Surrogate-model predictions for real and hypothetical materials

BaSnO3(100) [Pm-3m]/WTe2(0001) [P6_3/mmc] heterojunction by ML-r2SCAN+rVV10 with HSE06 band edges -> valence offset (film less substrate) -1.46 eV
C17H13ClO2 (P2_1) by ML-r2SCAN+rVV10 -> hole mass 9.1 m_e
ZnO(000-1)/HfGa3 interface by ML-r2SCAN meta-GGA -> interface energy -2.19 J/m²
hafnium aluminum zirconium oxynitride glass (Al/(Hf+Al+Zr) = 0.2, Zr/(Hf+Al+Zr) = 0.12, N/(N+O) = 0.18) by ML-r2SCAN+rVV10 (remark: a learned potential made the glass) -> formation energy -3.24 eV/atom
LiY2RuH7 (P6_3/mmc), antisite Ru on the Y sublattice (Ru_{Y}) by ML-HSE06 hybrid DFT (remark: further charges may be stable) -> transition level above valence band (0/-1) 0.94 eV
amorphous Mo47Si36N17 oxynitride with 25% N by ML-r2SCAN+rVV10 (remark: a learned potential made the glass) -> density 4.14 g/cm³
Si0.98Zr0.02Ox glass by ML-r2SCAN meta-GGA (remark: a learned potential made the glass) -> static dielectric constant 3.85
AgMg(SO3)2 (C2/m) by ML-r2SCAN meta-GGA -> shear modulus 21.1 GPa